Compound, Space group, Case, Method, Remark, Ionization energy [eV]
CuY2O4, Pnma, (2 1 0)-oriented surface, ML-r2SCAN+rVV10, -, 4.98
Dy3Au3P4, I-43d, (100) surface, ML-r2SCAN+rVV10, 4f levels left out, 4.35
TlKCS3, Cc, (0 0 1)-oriented surface, ML-r2SCAN+rVV10, -, 4.83
C13H16N4O3, P-1, (0 0 1)-oriented surface, ML-r2SCAN+rVV10, -, 5.26
AlAs5, Pbam, (1 0 0)-oriented surface, ML-r2SCAN+rVV10, -, 5.06
Sr3Sc3Cu3Si2Pt4S13, R3m, (11-20) surface, ML-r2SCAN meta-GGA, -, 4.47
Be2MgCl6, Pmmn, (0 0 1)-oriented surface, ML-r2SCAN+rVV10, -, 8.15
Ca2NiWO6, Fm-3m, (110) surface, ML-r2SCAN+rVV10, -, 6.03
elpasolite FeKRb2F6, -, (1 1 1)-oriented surface, ML-r2SCAN meta-GGA, -, 4.66
Ta2Ca2O7, Cmcm, (0 0 1)-oriented surface, ML-r2SCAN meta-GGA, -, 6.21
GaMgBrOF6, Ima2, (1 1 0)-oriented surface, ML-r2SCAN meta-GGA, -, 7.92
AlFePr2O6, R-3, (10-14)-oriented surface, ML-r2SCAN+U, 4f levels left out, 6.09
Sr2La2Ge2O9, P21/c, (11-1) surface, ML-r2SCAN meta-GGA, -, 5.44
YSrSiN3, Cmce, (0 1 0)-oriented surface, ML-r2SCAN meta-GGA, -, 2.09
MgHg2Sn2I3Br3, P2_1/m, (1 0 1)-oriented surface, ML-r2SCAN+rVV10, -, 5.96
Th2SrO5, C222_1, (1 0 1)-oriented surface, ML-r2SCAN meta-GGA, -, 5.24
LiY3Ag3Se3Br7, I-42m, (001) surface, ML-r2SCAN+rVV10, -, 6.05
YF3, Pmma, (001) surface, ML-r2SCAN meta-GGA, -, 8.90
BiZn3O3F5, P2/m, (001) surface, ML-r2SCAN+rVV10, -, 8.17
GaCsSe2, I-42d, (2 1 3)-oriented surface, ML-DFT-LDA, -, 4.64
Sc2ZnTe4, Fd-3m, (1 0 0)-oriented surface, ML-r2SCAN meta-GGA, -, 5.38
La2O2CN2, P-3m1, (10-12)-oriented surface, ML-r2SCAN meta-GGA, -, 5.00
Fe2CdO4, R3m, (11-20)-oriented surface, ML-DFT (PBEsol), -, 5.12
RhNaO2, R-3m, (01-12)-oriented surface, ML-r2SCAN+rVV10, -, 3.55
RhGaF6, Fm-3m, (1 0 0)-oriented surface, ML-r2SCAN meta-GGA, -, 8.22
Hf3Ti2AlCa3O14F, P-1, (1 0 -4)-oriented surface, ML-r2SCAN meta-GGA, -, 6.56
Cu3Ge2Si3P6, I-43m, (211) surface, ML-r2SCAN+rVV10, -, 5.07
Cd2MnSr2As2O2, I4/mmm, (1 0 5)-oriented surface, ML-r2SCAN meta-GGA, -, 3.20
B2SiO5, I41/amd, (101) surface, ML-r2SCAN meta-GGA, -, 8.16
Pd2Sr3BaO6, Pmm2, (1 0 1)-oriented surface, ML-r2SCAN meta-GGA, -, 2.72
InGa2AlS6, C2/c, (010) surface, ML-r2SCAN+rVV10, -, 6.56
Mg26CaO27, F-43m, (1 1 0)-oriented surface, ML-r2SCAN meta-GGA, -, 5.13